At the ML-r²SCAN+rVV10 with HSE06 band edges level, P-3m1 Ta2C(0001) on Immm K2PtS2(011) (remark: this method failed a lab check) shows an n-SBH of 0.44 eV. According to ML-r²SCAN+rVV10, cubic indium arsenide (110) with a cubic beryllium selenide (110) overlayer, lattice match 2 (remark: this method failed a lab check) has a W_sep of 0.28 J m-2. According to ML-r2SCAN, amorphous Si40N60 at 2.717 g/cm³ (remark: a learned potential made the glass) has a DC dielectric constant of 7.24. At the ML-r²SCAN+U and HSE06 level, GdMnSe2O7 [Cmme] shows an electronic dielectric constant of 3.52. At the ML-LDA level, Y23La20 [P-3m1] shows a formation energy from the elements of 0.02 eV/atom. At the ML-r²SCAN with hybrid band edges level, an a-Nd0.6P0.4O1.16N0.5 gate dielectric on 4H-SiC (remark: a learned potential made the glass; this method failed a lab check; 4f levels left out) shows a conduction band offset (CBO, Nd0.6P0.4O1.16N0.5 relative to 4H-SiC) of 1.31 eV. According to an ML model of the study of adsorption in HSE06+D4 (starting from r²SCAN's structures), the (0 1 0) face of LaHfO4 [C2/c, no. 15] has an E_ads of OH (HSE06+D4) of 1.58 eV. According to ML-r²SCAN with HSE06's shift, amorphous Sr56Y44 oxynitride with 8% N (remark: a learned potential made the glass; this method failed a lab check) has a predicted optical band gap E_g from the Tauc plot of 3.32 eV.